Machine-learning estimates, not calculations

Crystal & Theory & Remark & Work of separation [J/m²] \\
\hline
molybdenum phosphide (0001) [P$\bar{6}$m2] on a Ni$_{3}$Sn$_{4}$(001) [C2/m] substrate & estimated r2SCAN+rVV10 & - & 4 \\
LiTl(100) [Pm$\bar{3}$m] on a barium hexafluorostannate (10$\bar{1}$0) [R$\bar{3}$] substrate & estimated r2SCAN+rVV10 & this method failed a lab check: work of separation & 1.3 \\
CaAg(010) [Cmcm] on a ScPd$_{3}$(110) [Pm$\bar{3}$m] substrate & estimated r2SCAN+rVV10 & - & 2.9 \\
Pd$_{13}$Te$_{3}$(100) [Fd$\bar{3}$m] on an yttrium antimonide (100) [Fm$\bar{3}$m] substrate & estimated r2SCAN+rVV10 & - & 2.5 \\